# Learned estimates of DFT results for materials that may not exist (not calculations)

Zn₃Rb₂SiAs₄ [Ibam, #72] | ML-r2SCAN+rVV10 | modulus of rigidity: 20.9 GPa
HgYb [Pm-3m, #221] | ML-DFT (r2SCAN) | modulus of rigidity: 25.1 GPa